Surrogate-model predictions

SiC [F-43m], interstitial phosphorus diffusion, 3C, charge -1; ML-r2SCAN; rate-limiting migration barrier: 1.61 eV
litharge-type SnO, La on interstitial sites in the +3 charge state; estimated r2SCAN; energy barrier for diffusion (excluding formation): 1.07 eV
rhombohedral LiTaO3, La atom at an interstitial site carrying total charge +3; ML-predicted r2SCAN; hopping barrier for long-range diffusion: 3.07 eV